Estimated by a model fitted to DFT

Compound & System & Theory & Pair binding energy at total charge -6 [eV] \\
\hline
α-Al2O3 & substitutional Ge on the Al site paired with the O-on-Al substitution at nearest-neighbour distance & estimated HSE06 & 0.27 \\